{"compound": "YNdO3", "space_group": "Pnma, orthorhombic", "method": "ML-r2SCAN", "highest infrared intensity among the vibrational modes [km/mol]": 785}
{"compound": "MnGeF6", "space_group": "R-3, rhombohedral", "method": "ML-r2SCAN and HSE06", "highest infrared intensity among the vibrational modes [km/mol]": 754}
{"compound": "KH2AsO4", "space_group": "Fdd2, orthorhombic", "method": "ML-r2SCAN", "highest infrared intensity among the vibrational modes [km/mol]": 3387}
{"compound": "Li2CaI4", "space_group": "C2/m", "method": "ML-r2SCAN", "highest infrared intensity among the vibrational modes [km/mol]": 457}
{"compound": "Ba7Al16SnO32", "space_group": "P3", "method": "ML-r2SCAN+rVV10 and r2SCAN", "highest infrared intensity among the vibrational modes [km/mol]": 3891}
{"compound": "Ba4HfSn3O12", "space_group": "Im-3m, cubic", "method": "ML-r2SCAN+U and HSE06", "highest infrared intensity among the vibrational modes [km/mol]": 6361}
{"compound": "Cs2LiFe(CAu)6", "space_group": "Fm-3m, cubic", "method": "ML-r2SCAN and HSE06", "highest infrared intensity among the vibrational modes [km/mol]": 1499}
{"compound": "In2CoGaO6", "space_group": "R-3, rhombohedral", "method": "ML-r2SCAN+U", "highest infrared intensity among the vibrational modes [km/mol]": 2156}
{"compound": "Ba5Se2I3Cl3", "space_group": "C2/m, monoclinic", "method": "ML-r2SCAN+rVV10 and r2SCAN", "highest infrared intensity among the vibrational modes [km/mol]": 330}
{"compound": "Ca4MnSn3O12", "space_group": "Im-3m, cubic", "method": "ML-r2SCAN+U and HSE06", "highest infrared intensity among the vibrational modes [km/mol]": 5257}
{"compound": "Li4Gd4MoO11", "space_group": "I41/amd, tetragonal", "method": "ML-r2SCAN", "highest infrared intensity among the vibrational modes [km/mol]": 3327}
{"compound": "BaSrMnGe2O7", "space_group": "P-1, triclinic", "method": "ML-r2SCAN+U and HSE06", "highest infrared intensity among the vibrational modes [km/mol]": 832}
{"compound": "Rb3MgV3Cr2F18", "space_group": "P-1", "method": "ML-r2SCAN+U and HSE06", "highest infrared intensity among the vibrational modes [km/mol]": 1233}
{"compound": "MgAl2Si2O8", "space_group": "P-3, trigonal", "method": "ML-r2SCAN", "highest infrared intensity among the vibrational modes [km/mol]": 3078}
{"compound": "BaPdO2", "space_group": "Pca21, orthorhombic", "method": "ML-r2SCAN and HSE06", "highest infrared intensity among the vibrational modes [km/mol]": 632}
{"compound": "La10O12(SeO4)3", "space_group": "C2, monoclinic", "method": "ML-r2SCAN", "highest infrared intensity among the vibrational modes [km/mol]": 2895}
{"compound": "LaY3Zn4P4O4", "space_group": "R-3m", "method": "ML-r2SCAN", "highest infrared intensity among the vibrational modes [km/mol]": 4242}
{"compound": "KLuS2", "space_group": "R-3m, rhombohedral", "method": "ML-r2SCAN", "highest infrared intensity among the vibrational modes [km/mol]": 1071}
{"compound": "MnPtTeO6", "space_group": "P-31c, trigonal", "method": "ML-r2SCAN+U and HSE06", "highest infrared intensity among the vibrational modes [km/mol]": 2820}
{"compound": "HfZr3Sn4O16", "space_group": "Cc, monoclinic", "method": "ML-r2SCAN", "highest infrared intensity among the vibrational modes [km/mol]": 3743}
{"compound": "TlCd2InCl6", "space_group": "P63/mmc, hexagonal", "method": "ML-r2SCAN+U+rVV10 and HSE06", "highest infrared intensity among the vibrational modes [km/mol]": 551}
{"compound": "ScP5", "space_group": "P21/m", "method": "ML-r2SCAN", "highest infrared intensity among the vibrational modes [km/mol]": 210}
{"compound": "CuGeF6", "space_group": "P-1, triclinic", "method": "ML-PBEsol+U", "highest infrared intensity among the vibrational modes [km/mol]": 513}
{"compound": "ThSn3O8", "space_group": "P1, triclinic", "method": "ML-r2SCAN", "highest infrared intensity among the vibrational modes [km/mol]": 1257}
{"compound": "MgBi2Te2Se2", "space_group": "C2, monoclinic", "method": "ML-r2SCAN+rVV10 and r2SCAN", "highest infrared intensity among the vibrational modes [km/mol]": 668}
{"compound": "AgSc2O2(PO4)", "space_group": "P-1, triclinic", "method": "ML-r2SCAN", "highest infrared intensity among the vibrational modes [km/mol]": 1188}
{"compound": "LiBiO2", "space_group": "Pbcm, orthorhombic", "method": "ML-r2SCAN", "highest infrared intensity among the vibrational modes [km/mol]": 750}
{"compound": "Sr12Al14O33", "space_group": "I-4, tetragonal", "method": "ML-r2SCAN", "highest infrared intensity among the vibrational modes [km/mol]": 4845}
{"compound": "AgLuSnS4", "space_group": "Imma, orthorhombic", "method": "ML-r2SCAN", "highest infrared intensity among the vibrational modes [km/mol]": 613}
{"compound": "SrMn3Fe2F12", "space_group": "Pnc2", "method": "ML-r2SCAN+U and HSE06", "highest infrared intensity among the vibrational modes [km/mol]": 687}
{"compound": "BiGa3O6", "space_group": "Pca21, orthorhombic", "method": "ML-r2SCAN", "highest infrared intensity among the vibrational modes [km/mol]": 865}
{"compound": "LiLaPdO4", "space_group": "P4/nmm", "method": "ML-r2SCAN", "highest infrared intensity among the vibrational modes [km/mol]": 1644}